Machine-learning estimates, not calculations

ML-estimated r2SCAN+rVV10 gives tetragonal NbPd₃(001)/tetragonal Bi₂O₂Te(103) (remark: this method failed a lab check: work of separation) a W_sep of 2.54 J/m^2.